{"compound": "CsK2Pd4Sn2", "space_group": "No. 42", "method": "ML-DFT-r2SCAN", "longitudinal sound speed [km/s]": 2.65}
{"compound": "BaTaNbIr2", "space_group": "I-4m2", "method": "ML-DFT-r2SCAN", "longitudinal sound speed [km/s]": 4.04}
{"compound": "Zr6Ge3Ni2N", "space_group": "No. 12", "method": "ML-DFT-r2SCAN", "longitudinal sound speed [km/s]": 5.92}
{"compound": "AgHg2AlS4", "space_group": "No. 82", "method": "ML-DFT-r2SCAN", "longitudinal sound speed [km/s]": 3.83}
{"compound": "Rb3Be2PaO6", "space_group": "No. 164", "method": "ML-DFT-r2SCAN", "longitudinal sound speed [km/s]": 4.77}
{"compound": "La2PtAl2", "space_group": "No. 12", "method": "ML-DFT-r2SCAN", "longitudinal sound speed [km/s]": 3.53}
{"compound": "FeAsP", "space_group": "P21/c", "method": "ML-DFT-r2SCAN", "longitudinal sound speed [km/s]": 7.44}
{"compound": "LaRhAl4Si2", "space_group": "P4/mmm", "method": "ML-DFT-r2SCAN", "longitudinal sound speed [km/s]": 6.27}
{"compound": "Mg2Pt3O8", "space_group": "No. 12", "method": "ML-DFT-r2SCAN", "longitudinal sound speed [km/s]": 4.89}
{"compound": "YMg2Pd9", "space_group": "No. 194", "method": "ML-DFT-r2SCAN", "longitudinal sound speed [km/s]": 4.54}
{"compound": "SrCu9Si4", "space_group": "P4/mmm", "method": "ML-DFT-r2SCAN", "longitudinal sound speed [km/s]": 5.76}
{"compound": "AgGa6Al12", "space_group": "No. 148", "method": "ML-DFT-r2SCAN", "longitudinal sound speed [km/s]": 4.84}